hexagonal Sr2Ca2MgZnSn2N2(10-11) (space group P-6m2); ML-r2SCAN meta-GGA; surface energy per unit area: 0.8 J/m2
tetragonal SbBrCl4(001) (space group P4/nmm); ML-r2SCAN+rVV10; surface energy per unit area: 0.1 J/m2
La8PdGa2 (space group C2/m); ML-r2SCAN meta-GGA; B0: 38 GPa
triclinic Cu3Y4V6O24 (space group P1); ML-r2SCAN+U and HSE06; high-frequency relative permittivity: 4.0
cubic AgCl(110)/rock-salt NiO(100) junction; ML-r2SCAN+rVV10 with HSE06 band edges; valence band offset of AgCl with respect to NiO: -0.2 eV
NaCl-type NaH(100)/tetragonal GeO2(100) junction; ML-r2SCAN+rVV10 with HSE06 band edges; valence band offset of NaH with respect to GeO2: 3.5 eV
MnAlF5 (space group C2/c); ML-r2SCAN+U+rVV10 (remark: without LO-TO splitting); maximum zone-center phonon frequency (no LO-TO splitting): 699 cm^-1
hexagonal CaAgZnSe3 (space group P-6m2); ML-r2SCAN meta-GGA; ρ(300 K): 84 μΩ cm
W0.6B0.35Si0.05 glass; ML-r2SCAN meta-GGA (remark: a learned potential made the glass); E_form: 0.1 eV/atom
monoclinic NaHS3(100) (space group P21), from the bulk band edges; ML-r2SCAN meta-GGA; valence band maximum below the vacuum level: 5.4 eV
tetragonal LaNi8Pd4 (space group I4/mmm); ML-r2SCAN meta-GGA; E_form: -0.1 eV/atom
junction between ZnS0.25Se0.75 and GaAs (substrate: InAs(001)); ML-HSE06 with spin–orbit coupling (remark: this method failed a lab check); valence band offset of ZnS0.25Se0.75 with respect to GaAs: -0.9 eV
hexagonal ZnZr4N3(0001) (space group P63/mmc); ML-r2SCAN meta-GGA; surface energy per unit area: 1.7 J/m2
rhombohedral Ca3Y3TlPtN2(0001) (space group R-3m); ML-r2SCAN+rVV10; surface energy per unit area: 1.1 J/m2
monoclinic KBe5Al4B11O28 (space group P2), Ga substitutional on Al, in the growth that favours it most; ML-r2SCAN with HSE06 band edges (remark: further charges may be stable); E_form (EF at midgap): 0.3 eV
tetragonal LaScC2 (space group P42/mmc); ML-r2SCAN+rVV10; E_form: -0.3 eV/atom
rhombohedral Cs4CdCl6 (space group R-3c); ML-r2SCAN+rVV10; effective mass of a hole (m*h): 12 mₑ
amorphous Sc1O0.91N0.39 on monolayer WSe2; ML-r2SCAN with hybrid band edges (remark: a learned potential made the glass; this method failed a lab check); conduction band offset (Sc1O0.91N0.39 minus WSe2): 1.8 eV
orthorhombic Sc3In2N5(011) (space group Pnma), from the bulk band edges; ML-r2SCAN meta-GGA; valence band maximum below the vacuum level: 4.1 eV
amorphous Ge18Ga6S55Sb21; ML-r2SCAN+rVV10 (remark: a learned potential made the glass); mass density: 3.8 g/cm³
amorphous Sm0.7Nb0.3O1.8 in contact with 4H-SiC; ML-r2SCAN with hybrid band edges (remark: a learned potential made the glass; this method failed a lab check; 4f levels left out); conduction band offset (Sm0.7Nb0.3O1.8 minus 4H-SiC): -0.2 eV
monoclinic Hf2Mn3C3(111) (space group C2/m); ML-r2SCAN meta-GGA; work function φ: 3.8 eV
monoclinic MgNd3O3 (space group C2/m); ML-r2SCAN meta-GGA (remark: 4f levels left out); estimated bandgap energy: 0.0 eV
Cu6Zn3P4S12 (space group P1); ML-r2SCAN+rVV10; E_form: -0.5 eV/atom
orthorhombic FrScO2(010) (space group Cmce); ML-r2SCAN meta-GGA; valence band maximum below the vacuum level: 3.8 eV
amorphous Ti59Co27La14 oxide; ML-r2SCAN+rVV10 (remark: a learned potential made the glass); mass density: 4.7 g/cm³
monolayer WSSe (Se side down) on a TaN(110) electrode; ML-r2SCAN+rVV10 with HSE06 band edges (remark: this method failed a lab check); n-type SBH: 0.6 eV
junction between β-AlGaO3 and β-Al1.5In0.5O3 (substrate: β-Al0.5In0.25Ga1.25O3(001)); an ML model of a dielectric-dependent hybrid with spin–orbit coupling (remark: this method failed a lab check); valence band offset of β-AlGaO3 with respect to β-Al1.5In0.5O3: 0.2 eV
tetragonal Hf3U2Ge6Pb4 (space group P4); ML-r2SCAN meta-GGA; estimated bandgap energy: 0.0 eV
ZrSnS3 (space group Pnma), (101) surface; ML-r2SCAN+rVV10; surface energy per unit area: 0.3 J/m2
cubic Ra2SiO4 (space group P213); ML-r2SCAN meta-GGA; estimated bandgap energy: 4.3 eV
tetragonal ScMnFe2C (space group P4/mmm); ML-r2SCAN meta-GGA; plasma frequency: 2.7 eV